Crystal  Space group  Theory  Elastic tensor component C<sub>44</sub> [GPa]
YbPdIn<sub>4</sub>  Cmcm  ML-r²SCAN  29.2
Ba<sub>4</sub>Ta<sub>3</sub>Nb<sub>2</sub>NO<sub>15</sub>  Cm  ML-r²SCAN  84.4
GeSiSe<sub>4</sub>  I-4  ML-r²SCAN  26.2
CaNi<sub>5</sub>Pt<sub>42</sub>  C2/m  ML-r²SCAN  80.7
Sr<sub>2</sub>La<sub>2</sub>MgTi<sub>3</sub>O<sub>12</sub>  P2<sub>1</sub>2<sub>1</sub>2<sub>1</sub>  ML-r²SCAN  101.9
YMnRhSi<sub>2</sub>  I-4m2  ML-r²SCAN  94.2
Rb2AgVSe4  Fddd  ML-r²SCAN+rVV10  4.8
Al<sub>7</sub>Ga<sub>9</sub>Ni<sub>5</sub>At<sub>14</sub>Rh  Pmmm  ML-r²SCAN  12.2
Mg<sub>2</sub>MnFe<sub>3</sub>  P6<sub>3</sub>/mmc  ML-r²SCAN  46.8
Ta<sub>5</sub>Pd<sub>4</sub>Si<sub>6</sub>  Immm  ML-r²SCAN  89.8
Zn3AuN  Pm-3m  ML-r²SCAN  48.4
KZn11  I41/amd  ML-r²SCAN  51.9